We used a machine-learned model to estimate what the named method would give for every value below; these are not calculations or measurements. Some random noise has been added.

Property: binding energy; system: a complex of one Li atom in place of a host Ge atom and one Hf atom in place of a host Ge atom at nearest-neighbour separation in germanium (remark: all defects neutral); estimated HSE06 value: about 2.3 eV.
For the segregation energy per atom (most stable interface position minus a position inside the semiconductor) for an extra B atom between lattice sites at the interface of Si(001) with an overlayer of amorphous ErLaO3 (remark: an idealized interface; a learned potential made the glass), the estimated r2SCAN value is -5.7 eV.
The value we adopt for the estimated HSE06 neutral binding energy (referenced to the two isolated neutral defects, positive if pairing is favoured) of F substituting for Ge and Ag at an interstitial site on neighbouring sites in germanium is 2.3 eV.
Turning to Sr(111)/W-ended tungsten carbide-type WC(0001) with an amount of Mn equivalent to 3/4 ML between film and substrate (remark: this method has passed no lab check, and failed one on pairs that react), the estimated r2SCAN+rVV10 relaxed separation work (lower of the values for leaving the impurity on the film or on the substrate) amounts to 2.2 J/m2.
This section concerns a vacancy whose nearest neighbours include one Al and three In in silicon, whose cluster binding energy (isolated neutral vacancy and dopants minus the neutral cluster) in estimated HSE06 is about 6.18 eV.
For the segregation energy (dopant energy at the best interface site minus that inside the semiconductor) of one Ti atom in an interstitial position located at the Si(111)/BaGe boundary (remark: an idealized interface), estimated r2SCAN yields -0.9 eV.
If you need the defect-defect binding energy for the nearest-neighbour pair of one Fe atom in an interstitial position and an interstitial Ti atom in InGaZnO4 (P2/m) (remark: all defects neutral), estimated HSE06 gives 0.98 eV.
Note that the estimated r2SCAN segregation energy (best interface site versus semiconductor bulk, negative values favour pile-up) for Sn on the Ge sublattice at the buried interface of Hf-covered Ge(110) (remark: an idealized interface) is about -0.5 eV.
Our estimated r2SCAN estimate of the best-site segregation energy (interface minus semiconductor interior) for Ga occupying one Ge site at the interface of Ge(001) with an overlayer of V (remark: an idealized interface) is 0.1 eV.
For the sequential binding energy (energy with which the preformed neutral cluster holds one further neutral interstitial) for a single Ti interstitial attached to a single SeV defect in silicon, the estimated HSE06 value is 2.66 eV.
For the nearest-neighbour configuration of a vacant Zn site and one Nb atom in an interstitial position in ZnTe (F-43m) (remark: all defects neutral), the defect-defect binding energy at the estimated HSE06 level of theory is 3.50 eV.
